Zr₄Co₇Si₆ [Im3̄m], (211) surface plane / ML-r2SCAN meta-GGA / adsorption energy of N by r2SCAN: -2.0 eV
AgMn2Se4 [P2/m], (001) surface / an ML model of the study of adsorption in HSE06+D4 (starting from r²SCAN's structures) / adsorption energy of F by HSE06+D4: 0.7 eV